Estimates, from a fitted model

For each compound: ML-estimated heat of formation [eV/atom]; ML-estimated volume per atom [Å^3]; ML-estimated room-temperature thermal conductivity [W/(m K)]
Cs2K3Cl2F11 -2.0 19.05 0.66
NiBrF (#129) -1.4 17.58 4.38
CuSc2O4 -3.0 11.09 7.1
Zn2GeRb2O5 (#44) -1.9 16.08 2.45
Ag2Ge3O7 -1.5 12.04 3.12
KCu2O2 -1.1 14.81 1.93
MgSi6O13 -3.1 13.08 5.6
Li0.94In0.06 -0.04 20.7 45.1
SiZn2Ni -0.28 13.52 47.0
KSrCdHF4 -2.7 15.58 1.10
HfAl0.5Zn2.5 -0.35 16.32 28.9
BaK2 0.01 71.2 17.5
RbTe0.1496O1.7204 -1.2 19.27 0.82
Gd2SiO5 -3.7 13.29 2.73
Na2H2SO5 -1.7 11.37 1.55
BaTiN2 -1.5 16.19 5.4